Formula & Space group & Functional & Hole Fröhlich parameter α$_h$ \\
\hline
Ga$_4$GeSb$_2$Se & I$\bar{4}$2m, #121 & ML-r2SCAN+rVV10 and r2SCAN & 0.131 \\
Ba$_3$ZnO$_4$ & R$\bar{3}$c, #167 & ML-DFT-r2SCAN & 4.8 \\
Cu$_2$U$_3$O$_8$(AcO$_3$)$_2$ & P$\bar{1}$, #2 & ML-DFT-r2SCAN & 5.8 \\
Ag$_3$VS$_4$ & P$\bar{4}$3m, #215 & ML-r2SCAN+rVV10 and r2SCAN & 0.290 \\
Hf$_3$Ni$_4$Sb$_2$As$_2$ & I$\bar{4}$2m, #121 & ML-DFT-r2SCAN & 0.182 \\
BaPr$_2$NiO$_5$ & P4/mbm, #127 & ML-DFT-r2SCAN & 4.8 \\
MgCdTeSe & Cc, #9 & ML-r2SCAN+rVV10 and r2SCAN & 1.07 \\
Bi$_2$Ge$_2$S$_5$ & P$\bar{3}$m1, #164 & ML-DFT-r2SCAN & 1.28 \\
NaIO$_2$F$_2$ & Cmcm, #63 & ML-DFT-r2SCAN & 10.6 \\
Ag2TiTeO6 & R3 & ML-DFT-r2SCAN & 4.0 \\
Li$_7$TaO$_6$ & Cmmm, #65 & ML-DFT-r2SCAN & 4.5 \\
Mg$_2$ZnGa$_2$O$_6$ & R$\bar{3}$m, #166 & ML-DFT-r2SCAN & 4.6 \\